Estimates from a network trained on simulations for materials that may not exist (not first-principles results)

Q: What does an ML model of a learned potential give for amorphous S0.65As0.19Al0.16?
A: The mass density is 2.61 g/cc.